Estimates, from a fitted model

For each compound: ML-estimated volume per atom [Å³]; ML-estimated Debye characteristic temperature [K]
Hg3H8C12F | 12.4, 190
Cs2FeC4O4 | 19.5, 250
GdAsS | 21, 320
CuAsPtO2 | 13.4, 280
Ag2FeO8SrV2 | 13.2, 360
ZrCo2Si2 | 13.6, 540
K2CoPO4F | 14.3, 380
BaIH5C5ON3 | 13.9, 220
EuSiPt4 | 17.8, 240
TbGa7Au3 | 18.0, 250
SrMnSO | 19.5, 290
S2.4Cu0.6As3C6N2O12 | 15.9, 250
Rb2TlBr5 (Pnma) | 36, 120
BaPr2Al2O7 (I4/mmm) | 12.4, 530
Pr3Ni11B4 | 12.6, 380
Ag2Nd2Ti3O10 | 12.3, 430